According to ML-r²SCAN, orthorhombic KBeCrS₃ in Cmcm has an incompressibility of 46.3 GPa.
At the ML-r²SCAN level, orthorhombic LiTh₄Ge₄ in Pnma shows an incompressibility of 82 GPa.
At the ML-r²SCAN level, Li2CaGe2Sb2Te2 in R-3m shows an incompressibility of 39.5 GPa.
At the ML-r²SCAN level, rhombohedral Sr₂Au₄In₃Bi in R-3m shows an incompressibility of 61 GPa.